Ca2(BO3)Br (space group P321) by ML-r2SCAN shifted to the HSE06 gap + spin-orbit coupling => onset of direct absorption at 1 per μm 6.3 eV
ordered Ga0.25Al1.75O3 (space group R-3) by ML-r2SCAN shifted to the HSE06 gap => onset of direct absorption at 1 per μm 7.6 eV
TaNbMoO6 (space group P-1) by ML-r2SCAN+U shifted to the HSE06 gap => onset of direct absorption at 1 per μm 1.2 eV
CsNa2PSe4 (space group P-421c) by ML-r2SCAN+rVV10 shifted to the HSE06 gap => onset of direct absorption at 1 per μm 3.3 eV
C8H30I4O24Al2 (space group P-1) by ML-r2SCAN+rVV10 shifted to the HSE06 gap => onset of direct absorption at 1 per μm 5.0 eV
Ba2Ag2MgO2Se2 (space group I4/mmm) by ML-r2SCAN shifted to the HSE06 gap => onset of direct absorption at 1 per μm 1.9 eV
C4H12Cu3N20 (space group P2) by ML-r2SCAN shifted to the HSE06 gap => onset of direct absorption at 1 per μm 2.7 eV
C3H5F3O2 (space group Pna21) by ML-r2SCAN+rVV10 shifted to the HSE06 gap => onset of direct absorption at 1 per μm 8.2 eV
PtHg2PaI6 (space group P-3m1) by ML-r2SCAN+rVV10 shifted to the HSE06 gap => onset of direct absorption at 1 per μm 1.5 eV
La2Be2O5 (space group C2/c) by ML-r2SCAN shifted to the HSE06 gap => onset of direct absorption at 1 per μm 6.0 eV
SrIn4Ga4Ni2O15 (space group Cmc21) by ML-r2SCAN+U shifted to the HSE06 gap => onset of direct absorption at 1 per μm 3.7 eV
La2TeSF2 (space group P4mm) by ML-r2SCAN shifted to the HSE06 gap => onset of direct absorption at 1 per μm 2.1 eV
BaMgSn2P24 (space group C2/m) by ML-r2SCAN shifted to the HSE06 gap => onset of direct absorption at 1 per μm 1.9 eV
TaTl3Po4 (space group I-43m) by ML-r2SCAN shifted to the HSE06 gap => onset of direct absorption at 1 per μm 1.7 eV
LiCuMnH4 (space group Imma) by ML-r2SCAN+U shifted to the HSE06 gap => onset of direct absorption at 1 per μm 2.7 eV
CsRhBS4 (space group P21/m) by ML-r2SCAN shifted to the HSE06 gap => onset of direct absorption at 1 per μm 1.2 eV
Rb4CuAuAs2 (space group C2/m) by ML-r2SCAN+rVV10 shifted to the HSE06 gap => onset of direct absorption at 1 per μm 2.1 eV
ordered Cd0.2Mg0.8O (space group C2/m) by ML-r2SCAN+U shifted to the HSE06 gap => onset of direct absorption at 1 per μm 4.9 eV
Li2Cr2O7 (space group C2/m) by ML-r2SCAN shifted to the HSE06 gap => onset of direct absorption at 1 per μm 3.7 eV
Ba2Sn3S8 (space group C2/m) by ML-r2SCAN+rVV10 shifted to the HSE06 gap => onset of direct absorption at 1 per μm 2.4 eV
CrI2F12 (space group P-1) by ML-r2SCAN+U+rVV10 shifted to the HSE06 gap => onset of direct absorption at 1 per μm 3.1 eV
ordered Hg0.5Zn0.5O (space group Pna21) by ML-r2SCAN shifted to the HSE06 gap => onset of direct absorption at 1 per μm 2.3 eV
ordered RbBr0.25Cl0.75 (space group Cmmm) by ML-r2SCAN+rVV10 shifted to the HSE06 gap => onset of direct absorption at 1 per μm 6.0 eV
Zn2Sb2H8Se5O4 (space group P-1) by ML-r2SCAN+rVV10 shifted to the HSE06 gap => onset of direct absorption at 1 per μm 2.7 eV
C6H8BrN (space group Pnma) by ML-r2SCAN+rVV10 shifted to the HSE06 gap => onset of direct absorption at 1 per μm 3.9 eV
AlIn3Ga2O9 (space group P-1) by ML-r2SCAN+U shifted to the HSE06 gap => onset of direct absorption at 1 per μm 3.7 eV
Bi4P2S3 (space group P-3m1) by ML-r2SCAN+rVV10 shifted to the HSE06 gap => onset of direct absorption at 1 per μm 1.1 eV
Sr3Li2Mg4Ru2O13 (space group Imma) by ML-r2SCAN+U shifted to the HSE06 gap => onset of direct absorption at 1 per μm 2.6 eV
RbMnRhCl6 (space group P312) by ML-r2SCAN+U+rVV10 shifted to the HSE06 gap => onset of direct absorption at 1 per μm 3.4 eV
Rb2NaRhBr6 (space group P-3m1) by ML-r2SCAN+rVV10 shifted to the HSE06 gap => onset of direct absorption at 1 per μm 3.1 eV
Rb3CrCl6 (space group R-3c) by ML-r2SCAN+U+rVV10 shifted to the HSE06 gap => onset of direct absorption at 1 per μm 4.4 eV
CaPbBr4 (space group P2/m) by ML-r2SCAN+rVV10 shifted to the HSE06 gap => onset of direct absorption at 1 per μm 4.3 eV